| Crystal | Functional | Remark | low-frequency dielectric constant |
|---|---|---|---|
| amorphous hafnium titanium oxynitride (Hf<sub>0.88</sub>Ti<sub>0.12</sub>O<sub>0.839</sub>N<sub>0.774</sub>) | ML-r²SCAN | a learned potential made the glass | 25.9 |
| a-Si<sub>0.69</sub>Al<sub>0.12</sub>La<sub>0.12</sub>B<sub>0.07</sub>O<sub>1.85</sub> | ML-r²SCAN | a learned potential made the glass | 6.10 |